Machine-learning estimates, not calculations

{"formula": "TiAl-terminated antiperovskite-type Ti3AlC (001)–Pt (001) interface", "xc": "estimated r2SCAN+rVV10", "remark": "this method has passed no lab check, and failed one on pairs that react", "work of separation [J/m^2]": 5.28}
{"formula": "CaAg (111)/BaGeO3 (001)", "xc": "estimated r2SCAN+rVV10", "remark": "this method failed a lab check: work of separation", "work of separation [J/m^2]": 1.05}
{"formula": "Cmcm ZrSi(010) on Pm-3m PdCu3(100)", "xc": "estimated r2SCAN+rVV10", "work of separation [J/m^2]": 4.12}
{"formula": "PdGe (011)/MoO3 (100)", "xc": "estimated r2SCAN+rVV10", "remark": "this method failed a lab check: work of separation", "work of separation [J/m^2]": 0.69}